# ML estimates for materials that may not exist (not simulated directly)

| compound | space group | system | theory | remark | result |
|---|---|---|---|---|---|
| (100) ZnInHfN3 surface | Cmc21, #36 | - | ML-r²SCAN | - | ionization potential 5.20 eV |
| Ba3GdSbO6 | R-3c, #167 | - | ML-r²SCAN | - | formation energy per atom -2.78 eV/atom |
| Co46Al11Ta7B36 metallic glass | - | - | ML-r²SCAN | a learned potential made the glass; the modulus is about 15% above a fully relaxed glass's | modulus of elasticity 218 GPa |
| Ba7Sr3Hf7PbF50 | Fdd2, #43 | - | ML-r²SCAN | - | effective mass (holes) 28.0 mₑ |
| Cd0.3125Zn0.6875Te/MgSe heterojunction, pseudomorphic on GaAs0.1875Sb0.8125(001) | - | - | ML-HSE06 with spin–orbit coupling | this method failed a lab check | E_c(second layer) - E_c(first layer) -0.06 eV |
| β-In0.5Al1.5O3/β-AlGa0.75In0.25O3 heterojunction, pseudomorphic on β-Ga2O3(−201) | - | - | an ML model of a dielectric-dependent hybrid with spin–orbit coupling | this method failed a lab check | E_c(second layer) - E_c(first layer) -0.38 eV |
| amorphous SiO2/HfO2 interface modified by an oxide layer of 75 at.% Ac and 25 at.% Pr on a cation basis | - | - | ML-r²SCAN | a learned potential made the glass; this method failed a lab check; the HfO2 is largely crystalline | V_t shift -0.604 V |
| Mo57Ta23B20 metallic glass | - | - | ML-r²SCAN | a learned potential made the glass | density ρ 11.24 g cm⁻³ |
| WSSe monolayer (Se side down) on a Ti2CCl2 electrode | - | - | ML-r2SCAN+rVV10 | - | rigid work of separation 0.29 J m⁻² |
| a-Sn49Mo13Se38 | - | - | ML-r2SCAN+rVV10 | a learned potential made the glass | energy of formation -0.18 eV/atom |
| Al6O3(SbO4)4 | C2, #5 | - | ML-HSE06 | - | predicted band-gap energy 3.90 eV |
| In0.3125Al0.6875As/AlAs0.625Sb0.375 on GaAs(001) | - | - | ML-HSE06 with spin–orbit coupling | this method failed a lab check | E_c(second layer) - E_c(first layer) -0.17 eV |
| cadmium chromium sulfide | P21/m, #11 | - | ML-r²SCAN | - | optical dielectric constant 8.4 |
| MgBeAl2Ga2Te6Se2 | P1, #1 | - | ML-r2SCAN and r2SCAN+rVV10 | - | optical dielectric constant 7.15 |
| CaNi2Sb2 | I4/mmm, #139 | - | ML-r²SCAN | - | ρ(300 K) 24.5 μΩ·cm |
| indium monosulfide | Pbca, #61 | temperature: 300 | ML-r²SCAN | - | Tr(κ_L)/3 of the isotopically pure material at 300 K (BTE, r2SCAN functional) 5.4 W m⁻¹ K⁻¹ |
| PtInTe | Pbca, #61 | - | ML-r²SCAN | - | shear elastic modulus 45.9 GPa |
| AgInAl4Te8 | C2, #5 | - | ML-r²SCAN | - | effective mass (holes) 0.79 mₑ |
| V/GaN(000-1) | - | - | ML-r²SCAN | - | interfacial energy per unit area (γ_int) -0.64 J m⁻² |
| H impurity in Ru at T = 650 K | - | - | ML-r²SCAN | - | intergranular segregation free energy -0.50 eV |
| MoIrB2 | Amm2, #38 | - | ML-r²SCAN | - | formation energy per atom -0.33 eV/atom |
| Ba0.5Ca0.5Hf0.25Sn0.75O3/BaSnO3 heterojunction, pseudomorphic on NdScO3(001) | - | - | an ML model of a dielectric-dependent hybrid with spin–orbit coupling | this method failed a lab check | E_c(second layer) - E_c(first layer) -1.60 eV |
| BaSrCu2S3 | Pnma | (100) surface | ML-r²SCAN | - | surface energy γ 0.61 J m⁻² |
| β-Al1.5Ga0.5O3/β-Al1.25In0.25Ga0.5O3 on β-Al1.25Ga0.75O3(−201) | - | - | an ML model of a dielectric-dependent hybrid with spin–orbit coupling | this method failed a lab check | E_c(second layer) - E_c(first layer) -0.56 eV |
| SrHg(100) (Pm-3m) on AlSb(110) (F-43m) | - | - | ML-r2SCAN+rVV10 | this method failed a lab check | W_sep 1.20 J m⁻² |
| a-In26Se17S57 | - | - | an ML model of a learned potential | - | density ρ 3.87 g cm⁻³ |
| BGaO3 | P63/mmc, #194 | O diffusion via vacancies, ion charge: -2, path: the easiest | ML-HSE06 on a learned potential's paths | - | activation energy for migration 1.31 eV |
| CuSe2S5 | C2/c, #15 | temperature: 300 K | ML-r2SCAN+rVV10 | - | phonon thermal conductivity of the isotopically pure crystal 1.21 W m⁻¹ K⁻¹ |
| (VO)2P2O7 | Pbcn | - | ML-r2SCANh | without LO-TO splitting | highest phonon wavenumber at q = 0 (without LO–TO splitting) 1251 cm^-1 |
| Hf12Ti8Si15Ge5 | Pmc21, #26 | - | ML-r²SCAN | - | direction-averaged coefficient of linear thermal expansion (CLTE) at 300 K 8.4 10⁻⁶/K |
| Fe(110) on SrHfO3(001) (orthorhombic perovskite structure) | - | - | ML-r2SCAN+rVV10 with HSE06 band edges | - | barrier height Φ_Bn 1.64 eV |
| BiPTe3 | Cmc21 | - | ML-optB86b-vdW | - | formation energy per atom 0.00 eV/atom |